Please note that all values here are machine-learned estimates of the indicated method's results, not actual calculations or measurements. Some random noise has been added.

Result for Te incorporated on the O sublattice complexed with interstitial Na (Te$_\text{O}$–Na$_\text{i}$) in ceria (CeO$_2$), ML-estimated HSE06 level, binding energy E$_b$ (neutral defects, energy released on pairing): about -0.2 eV.
Our ML-estimated r²SCAN+rVV10 estimate of the separation energy per unit area (after relaxation, impurity kept on the side that minimizes the energy) for Ni(111) on α-silicon nitride-type Si3N4(0001) with 11.6 atoms of B per square nanometre trapped beneath the film (remark: this method failed its lab check) is about 2.02 J m⁻².
For Sn on the Si sublattice placed at the Ti-on-SiGe(100) interface (remark: an idealized interface), the interface segregation energy (referenced to the dopant inside the semiconductor, negative if the best interface site attracts it) at the ML-estimated r2SCAN level of theory is about -0.5 eV.
Entry for interstitial Al next to interstitial Li in Si2N2O (Cmc21): ML-estimated HSE06 association energy for neutral defects (isolated defects minus complex) = 1.39 eV.
If you need the binding energy (> 0 is attractive) for neutral pair from neutral constituents for a Ni substitutional on Si next to an interstitial Na atom in zinc-blende SiGe (ordered alloy), ML-estimated HSE06 gives 1.2 eV.
The ML-estimated r2SCAN number for the interface segregation energy (referenced to the dopant inside the semiconductor, negative if the best interface site attracts it) of the CaGe/Ge(110) interface with an interstitial Au atom (remark: an idealized interface) is -1.54 eV.
With exchange and correlation described by ML-estimated r2SCAN, the segregation energy for Pt at an interstitial site sitting between the NiGe (MnP type) film and the Si(100) surface (remark: an idealized interface) is -2.6 eV.
If ML-estimated HSE06 is used for a pair made of a carbon self-interstitial and a substitutional iron atom in C (#227), the resulting E_bind for neutral defects (isolated defects minus complex) is about 2.3 eV.
In this work, the best-site segregation energy (interface minus semiconductor interior) for substitutional Sn at the Ge(110) face beneath a layer of NbSi2 (remark: an idealized interface) at the ML-estimated r2SCAN level is 0.07 eV.
